Properties predicted by machine learning for materials that may not exist.

[ML-r2SCAN+rVV10 with HSE06 band edges] YPt2(110)/rhombohedral GeTe(11-20) Schottky contact (remark: this method failed a lab check): φBn = 0.64 eV
[ML-r²SCAN] amorphous Sr95Zn5 oxide (remark: a learned potential made the glass): zero-frequency dielectric constant = 13.7
[ML-RPBE] MnFe5Si3 [P-31m], (2-1-12) surface: H adsorption energy (RPBE) = -0.63 eV
[ML-rev-vdW-DF2] BaIn2F8 [C2/m, no. 12]: heat of formation = -3.01 eV per atom
[ML-HSE06] N2Te2O9 [Pmn2_1, no. 31]: electronic part of the relative permittivity (εel) = 3.65
[ML-HSE06] ZnFe2O4 [Fd-3m, no. 227], zinc interstitial (remark: further charges may be stable): trap level Et − Ev (+/0) = 2.92 eV
[ML-r2SCAN with HSE06 band edges] ordered In0.5Ga1.5O3 [P-1, no. 2], substitutional magnesium impurity at the gallium site, in the growth regime where the defect forms most readily (remark: further charges may be stable): formation energy for EF in the middle of the band gap = 1.19 eV
[ML-r2SCAN+rVV10] WSb4O8(100) slab [F-43m, no. 216]: VBM depth below vacuum = 4.81 eV
[ML-r²SCAN] La2NS [R-3m, no. 166], neutral nitrogen-site vacancy, N-rich: defect formation energy = 4.04 eV
[ML-r²SCAN] ISi [Pm-3m], (111) surface: work function Φ = 4.65 eV
[ML-r²SCAN] ordered Na0.25Li0.75F [Pm-3m, no. 221]: bulk modulus B0 = 69 GPa
[ML-r2SCAN+rVV10] NaIn2AlSb2Se2 [P-42_1m, no. 113]: bulk modulus B0 = 38.1 GPa
[ML-r²SCAN] MgZr2InAg2As3Au4 [Pmmm]: plasma energy ħω_p = 3.60 eV
[ML-r2SCAN+rVV10] RbSbTe2(10-14) slab [R-3m, no. 166]: VBM depth below vacuum = 4.35 eV
[ML-r2SCAN+rVV10 with HSE06 band edges] TaIr3(111)/BP(111)A Schottky contact, fit 3 (remark: this method failed a lab check): φBn = 1.15 eV
[ML-r²SCAN] SrMgPt2 [R-3m, no. 166]: plasma energy ħω_p = 4.43 eV